Task: estimate the ML-HSE06 result for LiTlZnCoF6 [P2/c].
Answer: predicted band gap 5.0 eV

Task: estimate the ML-HSE06 result for BaCaFeBr7 [P2/c].
Answer: predicted band gap 2.8 eV